Machine-learning estimates, not calculations

[ML-estimated hybrid DFT (HSE06)] wurtzite gallium nitride (No. 186), lithium–lanthanum defect pair (Li_Ga–La_Ga) (remark: shallow levels aren't counted): ε(0/+1) − Ev = 0.84 eV